Estimated by a model fitted to DFT

According to ML-r2SCAN, Mo migration by the interstitial mechanism in GaP (F-43m) (zinc-blende, charge +2) has a migration barrier of 1.32 eV. At the surrogate HSE06 level, Be migration by the vacancy mechanism in CdTe (F-43m) (zinc-blende, on Cd's site, paired with a vacancy of Cd, charge -2) shows a migration barrier of 1.63 eV. At the ML-estimated r2SCAN level, Co_i diffusion in ordered zinc-blende Si0.5Ge0.5 (F-43m) (+1 charge state) shows a migration barrier of 0.56 eV. At the estimated HSE06 level, As_i diffusion in diamond-cubic carbon (Fd-3m) (+1 charge state) shows a migration barrier of 4.1 eV.